Predictions of a model fitted to DFT (not simulated directly).

| Compound | Method | Remark | Result |
|---|---|---|---|
| In0.4375Ga0.5625As0.625P0.375/GaAs heterojunction on Ge(110) | ML-HSE06 + spin-orbit coupling | this method failed a lab check | E_v(In0.4375Ga0.5625As0.625P0.375) - E_v(GaAs) -0.01 eV |
| GaAs0.6875P0.25Sb0.0625/Sn0.125Si0.875 heterojunction on GaAs(001) | ML-HSE06 + spin-orbit coupling | this method failed a lab check | E_v(GaAs0.6875P0.25Sb0.0625) - E_v(Si0.875Sn0.125) -0.06 eV |
| Ge/Al0.5Ga0.5As0.75Sb0.25 heterojunction on GaAs(001) | ML-HSE06 + spin-orbit coupling | this method failed a lab check | E_v(Ge) - E_v(Al0.5Ga0.5As0.75Sb0.25) 0.47 eV |
| In0.125Ga0.875As0.5625Sb0.4375/AlP0.625As0.375 heterojunction on Al0.75Ga0.25P(001) | ML-HSE06 + spin-orbit coupling | this method failed a lab check | E_v(In0.125Ga0.875As0.5625Sb0.4375) - E_v(AlAs0.375P0.625) 1.67 eV |
| Ga0.5625In0.4375As/Ga0.75Al0.25As heterojunction on GaAs(001) | ML-HSE06 + spin-orbit coupling | this method failed a lab check | E_v(In0.4375Ga0.5625As) - E_v(Al0.25Ga0.75As) 0.31 eV |
| Al0.3125Ga0.6875As0.5625P0.4375/GaSb0.375As0.625 heterojunction on AlP(001) | ML-HSE06 + spin-orbit coupling | this method failed a lab check | E_v(Al0.3125Ga0.6875As0.5625P0.4375) - E_v(GaAs0.625Sb0.375) -1.06 eV |
| Ga0.625Al0.375As/InP heterojunction on Al0.4375Ga0.5625As0.5625Sb0.4375(110) | ML-HSE06 + spin-orbit coupling | this method failed a lab check | E_v(Al0.375Ga0.625As) - E_v(InP) 0.33 eV |
| Al0.125Ga0.875As0.625Sb0.375/Al0.5In0.5P heterojunction on GaAs(001) | ML-HSE06 + spin-orbit coupling | this method failed a lab check | E_v(Al0.125Ga0.875As0.625Sb0.375) - E_v(In0.5Al0.5P) 1.27 eV |
| ZnSe/Al0.1875Ga0.8125Sb on In0.555Ga0.445As(001) | ML-HSE06 + spin-orbit coupling | this method failed a lab check | E_v(ZnSe) - E_v(Al0.1875Ga0.8125Sb) -1.55 eV |
| AlSb0.5As0.5/Ga0.625Al0.375Sb heterojunction on GaSb(001) | ML-HSE06 + spin-orbit coupling | this method failed a lab check | E_v(AlAs0.5Sb0.5) - E_v(Al0.375Ga0.625Sb) -0.46 eV |
| Cd0.375Zn0.625S/AlP heterojunction on AlP(110) | ML-HSE06 + spin-orbit coupling | this method failed a lab check | E_v(Zn0.625Cd0.375S) - E_v(AlP) -0.53 eV |
| Ga0.625In0.375As/Ga0.25Al0.75As heterojunction on In0.4375Ga0.5625As(110) | ML-HSE06 + spin-orbit coupling | this method failed a lab check | E_v(In0.375Ga0.625As) - E_v(Al0.75Ga0.25As) 0.32 eV |